ML-HSE06 hybrid DFT gives MgZn4Cd3Te4S4 (110) (P-1, no. 2) (from the bulk band edges) an ionization energy of 5.96 eV. ML-HSE06 hybrid DFT predicts that SrNiF4 (001) (I4/mcm, no. 140) (from the bulk band edges) has an ionization energy of 8.81 eV. ML-r2SCAN meta-GGA gives Sr3In2O5H2 (001) (I4/mmm, no. 139) (from the bulk band edges) an ionization energy of 3.70 eV. ML-HSE06 hybrid DFT predicts that the (02-21) surface of RbSn2(PO4)3 (R-3) (from the bulk band edges) has an ionization energy of 8.97 eV. ML-r2SCAN meta-GGA predicts that LaV3O9 (110) (C222_1, no. 20) (from the bulk band edges) has an ionization energy of 8.57 eV. ML-HSE06 hybrid DFT gives CaHf4O9 (101) (C2/m, no. 12) (from the bulk band edges) an ionization energy of 7.51 eV. ML-r²SCAN+U gives TiTcO4 (010) (P2_1/c, no. 14) (from the bulk band edges) an ionization energy of 6.57 eV. ML-r2SCAN meta-GGA gives rubidium fluoride (110) (Fm-3m, no. 225) (from the bulk band edges) an ionization energy of 6.28 eV. ML-r2SCAN meta-GGA gives LiCa3AlBPN6 (102) (P-1, no. 2) (from the bulk band edges) an ionization energy of 3.52 eV. ML-HSE06 hybrid DFT gives ScAsSe3 (100) (Pnma, no. 62) (from the bulk band edges) an ionization energy of 5.65 eV. ML-r2SCAN meta-GGA gives KY(SeO3)Cl2 (113) (P-1, no. 2) (from the bulk band edges) an ionization energy of 7.44 eV. ML-r2SCAN meta-GGA predicts that C6H11N2O4P (310) (C222_1, no. 20) (from the bulk band edges) has an ionization energy of 6.55 eV. ML-r²SCAN+rVV10 predicts that the (21-34) surface of YMoS3 (R-3) (from the bulk band edges) has an ionization energy of 5.10 eV. ML-r²SCAN+U gives BSbO4 (010) (Cmmm, no. 65) (from the bulk band edges) an ionization energy of 8.23 eV. ML-r2SCAN meta-GGA predicts that scandium niobate (11-20) (P-62m, no. 189) (from the bulk band edges) has an ionization energy of 7.31 eV. ML-r²SCAN+rVV10 gives YLiTe2 (101) (P-42_1m, no. 113) (from the bulk band edges) an ionization energy of 5.25 eV.